Machine-learning estimates for known or invented materials (not simulated directly):

Formula & Theory & Remark & DC dielectric constant \\
\hline
amorphous Si$_{23.8}$Al$_{10.3}$Ca$_{4.2}$O$_{50.6}$N$_{11.1}$ & ML-DFT (r2SCAN) & a learned potential made the glass & 6.7 \\
amorphous Al-P-Nb-O (cation ratio Al:P:Nb = 44:35:21) & ML-DFT (r2SCAN) & a learned potential made the glass & 7.5 \\
amorphous Hf-Mg-La-O (cation ratio Hf:Mg:La = 90:8:2) & ML-DFT (r2SCAN) & a learned potential made the glass & 19 \\
amorphous (Sn$_{0.81}$Hf$_{0.19}$)O$_2$ & ML-DFT (r2SCAN) & a learned potential made the glass & 15 \\
amorphous Zr78Ge12B10 oxide & ML-DFT (r2SCAN) & a learned potential made the glass & 20 \\
amorphous Ti-Si-Mg-O (cation ratio Ti:Si:Mg = 65:23:12) & ML-DFT (r2SCAN) & a learned potential made the glass & 17 \\
amorphous P-Hf-Nb-Mg-O (cation ratio P:Hf:Nb:Mg = 65:18:10:7) & ML-DFT (r2SCAN) & a learned potential made the glass & 8 \\
amorphous H-Si-Fe-C (21 at.% Si, 11 at.% Fe and 10 at.% C, balance H, 1.844 g/cm3) & ML-DFT (r2SCAN) & a learned potential made the glass & 8 \\
amorphous Se-Ta-Ba-W (19 at.% Ta, 13 at.% Ba and 8 at.% W, balance Se) & ML-DFT (r2SCAN) & a learned potential made the glass & 16 \\
amorphous As-S (48 at.% S, balance As) & ML-DFT (r2SCAN) & a learned potential made the glass & 10 \\
amorphous Ti71Ba29 oxide & ML-DFT (r2SCAN) & a learned potential made the glass & 21 \\
amorphous SiB$_{0.211}$N$_{0.105}$ (2.298 g/cm3) & ML-DFT (r2SCAN) & a learned potential made the glass & 18 \\